Estimates for ideal, clean interfaces

Task: estimate the ML-r2SCAN+rVV10 result for TaO₂(110) with a Ti₅Si₄(101) overlayer.
Answer: work per unit area to separate the interface into two free surfaces 2.4 J m⁻²

Q: What does ML-r2SCAN+rVV10 give for P-3m1 HfTe2(0001) on P4/mmm CuAu(110)?
A: The work per unit area to separate the interface into two free surfaces is 0.9 J m⁻².